formula & symmetry & system & theory & remark & (0/+) level relative to the valence band maximum [eV] \\
\hline
cubic tin carbide (SnC) & F-43m, no. 216 & carbon vacancy defect (Vac_{C}) & ML-r2SCAN with HSE06 band edges & further charges may be stable & 0.90 \\
tetragonal Cd3SiO5 & P4/nmm, no. 129 & cadmium-site scandium (Sc_{Cd}) & ML-DFT-HSE06 & further charges may be stable & 2.53 \\